Surrogate-model predictions for known or invented materials (not simulated directly)

[ML-r2SCAN] RhSbSe3 (Pnma), (100) surface, from the bulk band edges: IP = 5.0 eV
[ML-r²SCAN+U] V7O12 (R3c), (02-21) surface, from the bulk band edges: IP = 5.0 eV